Machine-learning estimates, not calculations

## β-Si3N4, P on Si's site next to interstitial C
ML-estimated HSE06 results
binding energy (positive if they attract) (P_Si(+1) + C_i(+2) → P_Si–C_i(+3)): -1.31 eV

## β-Ga2O3 (C2/m), Fe on the Ga site next to a Nb_Ga substitution
ML-estimated HSE06 results
energy released by the reaction Fe_Ga(0) + Nb_Ga(+1) → Fe_Ga–Nb_Ga(+1): 0.25 eV

## cubic diamond (C), vacancy of C next to interstitial Fe
ML-HSE06 results
energy released by the reaction v_C(-1) + Fe_i(0) → v_C–Fe_i(-1): 7.22 eV

## diamond-cubic Ge (Fd-3m), interstitial Cu paired with a single S atom replacing Ge at nearest-neighbour distance
estimated HSE06 results
binding energy evaluated at the valence band's top: 0.05 eV